These calculated values have been blurred a little, so none is exact.

The approximate r²SCAN number for the lowest energy found at a separation of 3.64 Å relative to the nearest-neighbor pair (charge state -4) of a C atom occupying an O lattice site neighboring a C atom occupying an O lattice site in monoclinic HfO2 (remark: a level of C_O–C_O may be missing) is about 0.01 eV.
Applied to interstitial Br at the Si0.5Ge0.5/Si(001) interface (1.69×10¹⁴/cm²) (remark: the alloy is an ordered stand-in), approximate r²SCAN gives the energy of the interstitial configuration in the interior of the Si0.5Ge0.5 layer, measured from the primary interface site as 0.0 eV.
[approximate r²SCAN] The 3D migration energy barrier Em for P(i) diffusion in GaAs (singly negative) is 1.12 eV.
Going by approximate r²SCAN, the 3D migration energy barrier Em for Mg migration by the interstitial mechanism in ZnS (F-43m, zinc-blende, charge +2) should be about 0.65 eV.
With the approximate HSE06 functional, the pairing energy (positive = bound) for EF at the CBM for Mo on W's site next to a vacancy of Se in 2H-WSe2 (P63/mmc) works out to 0.16 eV.
Evaluating the metastable (2+/+) double donor level below the conduction band for a F atom occupying an O lattice site neighboring a C atom occupying an O lattice site in ordered Hf0.5Zr0.5O2 (Pc, chemically ordered alloy) with approximate HSE06 gives about 2.48 eV.
Q: What is the approximate HSE06 conduction-band offset (GaP minus Si) for the GaP/Si(001) heterointerface? A: about 0.35 eV.
In the case of a vertical platinum diselenide/bismuth telluroiodide heterostructure of monolayers (remark: this method failed a lab check: barrier for holes), the valence-band offset (bottom layer minus the top layer) from approximate r2SCAN+rVV10 with HSE06 band edges is about -0.56 eV.
The approximate r²SCAN result for the pairing energy (positive = bound) for W(Hf) (q = +1) + V(O) (q = +2) → (W(Hf)-V(O)) (q = +3) of W on Hf's site next to a vacancy of O in monoclinic HfO2 (P21/c) is -0.02 eV.
